Machine-learning estimates, not calculations

Crystal	Theory	Remark	Result
I41/amd Mo2N(100) on I4/mmm OsAl2(101)	ML-predicted r2SCAN+rVV10	this method failed a lab check: work of separation	interface separation energy 3.14 J/m^2
P6/mmm ThNi2(10-11) on P4/mmm BaNb7O9(001)	ML-predicted r2SCAN+rVV10	-	interface separation energy 1.67 J/m^2
orthorhombic Ti₆Ge₅(110)/hexagonal Hf(101̄0) junction	ML-predicted r2SCAN+rVV10	-	interface separation energy 3.98 J/m^2
P6/mmm LaZn5(10-10) on Cmcm LaRh(010)	ML-predicted r2SCAN+rVV10	-	interface separation energy 2.15 J/m^2
tetragonal W₂B(101)/tetragonal MoO₂(100) junction	ML-predicted r2SCAN+rVV10	-	interface separation energy 3 J/m^2
trigonal PtSe₂(0001)/monoclinic Ta₂Se₃(101̄) junction	ML-predicted r2SCAN+rVV10	-	interface separation energy 0.36 J/m^2
tetragonal HfH₂(101)/tetragonal Ba₃SiO₅(110) junction	ML-predicted r2SCAN+rVV10	this method failed a lab check: work of separation	interface separation energy 1.41 J/m^2
bcc Mo(110)/cubic YPt₃(110) junction	ML-predicted r2SCAN+rVV10	-	interface separation energy 4.76 J/m^2
Fdd2 Au2O3(010) on P-3m1 Pr2O3(0001)	ML-predicted r2SCAN+rVV10	-	interface separation energy 2.67 J/m^2
hexagonal Nb₂GaC(0001)/hexagonal Hf₅Al₃N(0001) junction	ML-predicted r2SCAN+rVV10	-	interface separation energy 4.74 J/m^2
I4/mmm In(101) on Fm-3m NaF(100)	ML-predicted r2SCAN+rVV10	this method failed a lab check: work of separation	interface separation energy 0.26 J/m^2
Pm-3m NdZn(111) on P42/mnm RuO2(110)	ML-predicted r2SCAN+rVV10	-	interface separation energy 4.06 J/m^2
hexagonal NdGa₂(0001)/cubic Cs₂TeBr₆(111) junction	ML-predicted r2SCAN+rVV10	this method failed a lab check: work of separation	interface separation energy 1.73 J/m^2
tetragonal TaO₂(100)/rhombohedral Y₂C(0001) junction	ML-predicted r2SCAN+rVV10	-	interface separation energy 2.41 J/m^2
trigonal SiTe₂(0001)/cubic ScAs(100) junction	ML-predicted r2SCAN+rVV10	-	interface separation energy 0.52 J/m^2
rhombohedral RbDyO₂(101̄4)/pyrochlore La₂Zr₂O₇(110) junction	ML-predicted r2SCAN+rVV10	-	interface separation energy 0.91 J/m^2
I4/mmm TiAl3(001) on Pm-3n V3Sb(100)	ML-predicted r2SCAN+rVV10	-	interface separation energy 3.31 J/m^2
half-Heusler HoNiSb(110)/cubic Rb₂Te(110) junction	ML-predicted r2SCAN+rVV10	-	interface separation energy 0.84 J/m^2
hexagonal Hf₅Si₃(101̄0)/orthorhombic ZnSiN₂(010) junction	ML-predicted r2SCAN+rVV10	this method failed a lab check: work of separation	interface separation energy 3.21 J/m^2
Cr(110) on B-ended HfB2(0001) (aluminium diboride structure)	ML-predicted r2SCAN+rVV10	this method has passed no lab check, and failed one on pairs that react	work of interfacial separation per unit area 5.57 J/m^2
hexagonal Ru₇B₃(112̄0)/hexagonal Ti₅Si₃(101̄0) junction	ML-predicted r2SCAN+rVV10	-	interface separation energy 5.68 J/m^2
TaN(101̄0) [P6̄2m]/cubic ZrB₁₂(111) junction	ML-predicted r2SCAN+rVV10	-	interface separation energy 5.16 J/m^2
C15 YNi₂(111)/hexagonal SrAg₅(0001) junction	ML-predicted r2SCAN+rVV10	-	interface separation energy 2.35 J/m^2
α-Ti₂Se(010)/hexagonal Hf(101̄0) junction	ML-predicted r2SCAN+rVV10	-	interface separation energy 3.23 J/m^2